{"compound": "non-crystalline germanium-arsenic-tellurium-sulfur (29 at.% Ge, 6 at.% As, 39 at.% Te and 26 at.% S)", "method": "an ML model of a learned potential", "density [g/cm³]": 4.42}